* interface of InAsP (P content 12.5%) with In₀.₅Al₀.₅As₀.₀₆₂₅P₀.₉₃₇₅ on a (001) In₀.₃₇₅Al₀.₆₂₅As substrate: ML-HSE06+SOC (remark: this method failed a lab check) hole barrier from the first layer into the second 0.71 eV
* interface of InAs with InAsP (P content 62.5%) on a (001) InP substrate: ML-HSE06+SOC (remark: this method failed a lab check) hole barrier from the first layer into the second 0.34 eV